According to ML-r2SCAN meta-GGA, the (201) face of MgCoAs$_{2}$ [P4/nmm] has an E$_{vac}$ − E$_{F}$ of 4.4 eV. According to ML-r2SCAN meta-GGA, ZrAuTi$_{2}$ [Cmcm] has a free-carrier plasma frequency of 2.6 eV. According to ML-r2SCAN+rVV10 with HSE06 band edges, TeO$_{2}$(100) deposited on InS(101), coincidence cell 4 has a band offset VBM(film) − VBM(substrate) of -1.6 eV. According to ML-r2SCAN meta-GGA, a neutral Cu vacancy in CuTaN2 [R-3m] (Cu-rich) has a defect formation enthalpy ΔH$_{f}$ of 0.5 eV. At the ML-r2SCAN meta-GGA level, F dissolved in Ta at 400 K shows a Gibbs free energy of grain boundary segregation of -1.5 eV. At the ML-r2SCAN with HSE06 band edges level, a phosphorus interstitial (P$_{i}$) in Na$_{5}$Mg$_{3}$Zn$_{2}$P$_{5}$ [P6$_{3}$mc] (defect formation energy minimized over growth conditions) (remark: further charges may be stable) shows a defect formation enthalpy with the Fermi energy at midgap of 1.6 eV. According to ML-r2SCAN meta-GGA, HfTaMnFe [P4mm] has a free-carrier plasma frequency of 3.2 eV. According to ML-r2SCAN+rVV10, Ga2SbSe [Pmmm] has a K$_{0}$ of 58 GPa. At the ML-HSE06 hybrid DFT level, the (100) surface of MoO(PO4) [Pna21] (from the bulk band edges) shows an E$_{vac}$ − E$_{VBM}$ of 8.2 eV. According to ML-r2SCAN meta-GGA, YTa7O19 [P-6c2] has a K$_{0}$ of 197 GPa. At the ML-r2SCAN+rVV10 level, the Na(110)/La$_{2}$Zr$_{2}$O$_{7}$(110) interface (remark: this method failed a lab check) shows a work of separation of 0.5 J/m^2. At the ML-r2SCAN+rVV10 level, Sr$_{2}$CuBi [Fm$\bar{3}$m] shows a formation energy from the elements of -0.6 eV per atom. At the ML-r2SCAN meta-GGA level, Sc$_{4}$Mn$_{2}$GaCu$_{7}$ [P$\bar{4}$] shows a K$_{0}$ of 105 GPa. At the ML-r2SCAN with HSE06's shift level, a-Sn$_{0.37}$Si$_{0.3}$Se$_{0.33}$ (remark: a learned potential made the glass; this method failed a lab check) shows an estimated Tauc gap of 0.6 eV. According to ML-r2SCAN+rVV10, MgTe$_{3}$S [P2$_{1}$] has a formation energy from the elements of -0.5 eV per atom. According to ML-r2SCAN and r2SCAN+rVV10, Mg$_{3}$ZnSn$_{4}$P$_{2}$N$_{6}$ [P3m1] has an ε$_{inf}$ of 7.3. According to ML-HSE06 hybrid DFT, SrAg2Se2 [I41/amd] has an ε$_{inf}$ of 5.9. At the ML-r2SCAN and r2SCAN+rVV10 level, RbBa$_{4}$Sb$_{3}$O [I4/mcm] shows an ε$_{inf}$ of 6.9. According to ML-r2SCAN meta-GGA, the (01$\bar{1}$2) face of Zr$_{2}$CuSn$_{2}$Ir$_{7}$Os$_{3}$ [P3m1] has a specific surface energy of 2.2 J/m^2. According to ML-r2SCAN meta-GGA, the CdTe(001)–Zr$_{3}$Cu$_{4}$Si$_{2}$ interface has an interface energy of 0.4 J/m^2. At the ML-r2SCAN with HSE06 band edges level, the diamond(110)–La$_{5}$Si$_{3}$ interface (remark: this method failed a lab check) shows an electron barrier height of 4.1 eV. According to ML-r2SCAN+rVV10, Na$_{3}$Sr$_{2}$In$_{3}$Ge$_{3}$Sb$_{2}$Se$_{18}$ [P$\bar{1}$] has an estimated band gap E$_{g}$ of 1.5 eV. At the ML-r2SCAN meta-GGA level, the (001) face of Y$_{3}$Mg$_{5}$ [Cmmm] shows a specific surface energy of 1.0 J/m^2. According to ML-r2SCAN+D3, a-Ge$_{0.19}$Te$_{0.71}$S$_{0.1}$ (remark: a learned potential made the glass) has a formation energy E$_{f}$ of 0.0 eV per atom.